Machine-learning estimates, not calculations

ML-r²SCAN+rVV10 run on ScPt₃(111) [Pm3̄m]/TeO₃(0001) [R3̄c] (remark: this method failed a lab check: work of separation) finished: work of separation = 3.54 J/m²
ML-r²SCAN+rVV10 run on Ce(111) on HfO2(−111) (baddeleyite structure) (remark: this method failed a lab check: a work of adhesion's change between two substrates) finished: work of separation = 1.91 J/m²
ML-r²SCAN+rVV10 run on Ti₃AlC₂(0001) [P6₃/mmc]/SiC₂N₄(111) [Pn3̄m] (remark: this method failed a lab check: work of separation) finished: work of separation = 2.46 J/m²
ML-r²SCAN+rVV10 run on Tm(101̄0) [P6₃/mmc]/YMg(110) [Pm3̄m] finished: work of separation = 1.96 J/m²
ML-r²SCAN+rVV10 run on Cmcm Nb2B3(111) on R-3m Sb(0001) finished: work of separation = 1.56 J/m²
ML-r²SCAN+rVV10 run on Cd(0001) on HfSi(111) (FeB structure) (remark: this method has passed no lab check, and failed one on pairs that react) finished: work of separation = 1.62 J/m²
ML-r²SCAN+rVV10 run on ThSe(100) [Fm3̄m]/CdS(101̄0) [P6₃mc] (remark: this method failed a lab check: work of separation) finished: work of separation = 0.8 J/m²
ML-r²SCAN+rVV10 run on Co₂MnGe(110) [Fm3̄m]/PdSe₂(001) [Pbca] (remark: this method failed a lab check: work of separation) finished: work of separation = 1.65 J/m²
ML-r²SCAN+rVV10 run on Fm-3m Co(100) on P63/mmc PdTe(0001) finished: work of separation = 2.65 J/m²
ML-r²SCAN+rVV10 run on Ta₂C(0001) [P3̄m1]/Mo₃B₂(110) [P4/mbm] finished: work of separation = 5.92 J/m²
ML-r²SCAN+rVV10 run on V₃S(110) [I4̄2m]/RuO₂(110) [P4₂/mnm] finished: work of separation = 4.04 J/m²
ML-r²SCAN+rVV10 run on Ibam V6Si5(010) on Pnma BaSi2O5(100) (remark: this method failed a lab check: work of separation) finished: work of separation = 1.01 J/m²
ML-r²SCAN+rVV10 run on CrSb(101̄0) [P6₃/mmc]/NbAs(001) [I4₁md] finished: work of separation = 2.88 J/m²
ML-r²SCAN+rVV10 run on P-3m1 SrZn2P2(0001) on Pnnm Bi2O2S(021) finished: work of separation = 0.72 J/m²
ML-r²SCAN+rVV10 run on YRh₂(100) [Fd3̄m]/CrB(010) [Cmcm] finished: work of separation = 3.7 J/m²
ML-r²SCAN+rVV10 run on Ga(010) on a δ-MoN-type MoN(0001) substrate (remark: this method has passed no lab check, and failed one on pairs that react) finished: work of separation = 2.15 J/m²
ML-r²SCAN+rVV10 run on TmAu(100) [Pm3̄m]/NiSb(101̄0) [P6₃/mmc] finished: work of separation = 2.44 J/m²
ML-r²SCAN+rVV10 run on Li(110) on a V-ended cubic perovskite-type SrVO₃(001) substrate (remark: this method has passed no lab check, and failed one on pairs that react) finished: work of separation = 2.18 J/m²
ML-r²SCAN+rVV10 run on SmRh(111) [Pm3̄m]/Mg₄Ta₂O₉(0001) [P3̄c1] (remark: this method failed a lab check: work of separation) finished: work of separation = 2.04 J/m²
ML-r²SCAN+rVV10 run on ZrAl₃(001) [I4/mmm]/PaIr₃(100) [Pm3̄m] finished: work of separation = 6.58 J/m²
ML-r²SCAN+rVV10 run on TiSe₂(0001) [P3̄m1]/Rb₂PtS₂(011) [Immm] (remark: this method failed a lab check: work of separation) finished: work of separation = 0.46 J/m²
ML-r²SCAN+rVV10 run on LaSb₅O₁₂(101̄4) [R3̄m]/ScAlO₃(100) [Pnma] finished: work of separation = 1.29 J/m²
ML-r²SCAN+rVV10 run on Pm-3n V3Si(100) on F-43m BAs(100) (remark: this method failed a lab check: work of separation) finished: work of separation = 3.13 J/m²
ML-r²SCAN+rVV10 run on Fm-3m Ir2P(110) on Cc Ga2Se3(010) (remark: this method failed a lab check: work of separation) finished: work of separation = 1.6 J/m²
ML-r²SCAN+rVV10 run on P63/mmc Mg(0001) on F-43m InP(111)A (remark: this method failed a lab check: work of separation) finished: work of separation = 1.08 J/m²
ML-r²SCAN+rVV10 run on Pnma Nb2C(100) on Pmmn RuB2(100) finished: work of separation = 3.69 J/m²
ML-r²SCAN+rVV10 run on La(001) on a β-NaFeO2-type LiGaO₂(010) substrate (remark: this method failed a lab check: a work of adhesion's change between two substrates) finished: work of separation = 2.23 J/m²
ML-r²SCAN+rVV10 run on PrOCl(001) [P4/nmm]/CaSnO₃(011̄2) [R3̄] finished: work of separation = 0.8 J/m²
ML-r²SCAN+rVV10 run on Fm-3m VN(100) on Pnma Cr3C(001) finished: work of separation = 4.02 J/m²
ML-r²SCAN+rVV10 run on Ir(001) on an anti-CdI2-type Ta₂C(011̄1) substrate (remark: this method has passed no lab check, and failed one on pairs that react) finished: work of separation = 5.4 J/m²
ML-r²SCAN+rVV10 run on TaSi₂(0001) [P6₄22]/TiRe(100) [Pm3̄m] finished: work of separation = 5.37 J/m²
ML-r²SCAN+rVV10 run on Fm-3m Pt(110) on Pnma ZrPtGe(100) finished: work of separation = 6.14 J/m²